Zr3Al4Cu6GeS13 (C2/m)
functional: ML-r2SCAN meta-GGA
polaronic binding energy of a conduction electron: 36 meV

K2Zn3S4 (Ibam)
functional: ML-r2SCAN meta-GGA
polaronic binding energy of a conduction electron: 46 meV

F8Rh2Zn (P2_1/c, no. 14)
functional: ML-r2SCAN meta-GGA
polaronic binding energy of a conduction electron: 172 meV

HoAgS2 (I-4)
functional: ML-r2SCAN+rVV10 and r2SCAN
polaronic binding energy of a conduction electron: 40 meV

AlAs4K3Si6 (I4mm, no. 107)
functional: ML-r2SCAN meta-GGA
polaronic binding energy of a conduction electron: 16 meV

AlH5Mg (P2_1/c, no. 14)
functional: ML-r2SCAN meta-GGA
polaronic binding energy of a conduction electron: 167 meV

Sr3Mn3Ge2SbO14 (P321)
functional: ML-r2SCAN meta-GGA
polaronic binding energy of a conduction electron: 175 meV

Hf2N4Ti (P-3m1, no. 164)
functional: ML-r2SCAN meta-GGA
polaronic binding energy of a conduction electron: 75 meV

Cl2MgO6 (P2_1, no. 4)
functional: ML-r2SCAN+rVV10 and r2SCAN
polaronic binding energy of a conduction electron: 288 meV

C17H11IN6 (Cc, no. 9)
functional: ML-r2SCAN meta-GGA
polaronic binding energy of a conduction electron: 101 meV

In2S4Te (I4/m, no. 87)
functional: ML-r2SCAN+rVV10 and r2SCAN
polaronic binding energy of a conduction electron: 28 meV

Ga4GeO8 (Cmce, no. 64)
functional: ML-r2SCAN meta-GGA
polaronic binding energy of a conduction electron: 97 meV

GeNiSe3 (C2/m, no. 12)
functional: ML-r2SCAN+rVV10 and r2SCAN
polaronic binding energy of a conduction electron: 5 meV

O8PSbY2 (P2_1/c, no. 14)
functional: ML-r2SCAN meta-GGA
polaronic binding energy of a conduction electron: 177 meV

FHoO (P4/nmm, no. 129)
functional: ML-r2SCAN meta-GGA
polaronic binding energy of a conduction electron: 177 meV

Ca2STe (I-42d, no. 122)
functional: ML-r2SCAN+rVV10 and r2SCAN
polaronic binding energy of a conduction electron: 48 meV